{"compound": "(010) Rh₂Pd₃ surface", "space_group": "C2/m", "method": "ML-DFT (r2SCAN)", "surface energy [J/m2]": 1.90}
{"compound": "monolayer TiS3 on VN(100)", "method": "ML-r²SCAN+rVV10 with HSE06 band edges", "remark": "this method failed a lab check", "Φ_Bn [eV]": 0.11}
{"compound": "RbK(ClO4)2", "space_group": "R-3m", "method": "an ML model of an optimally tuned hybrid with spin-orbit coupling", "predicted VBM–CBM gap [eV]": 10.94}
{"compound": "Y₃Cu₃Sb₄", "space_group": "I4̄3d", "system": "copper-site vanadium", "method": "ML-r²SCAN with HSE06 band edges", "remark": "further charges may be stable", "(-/0) level relative to the valence band maximum [eV]": 0.39}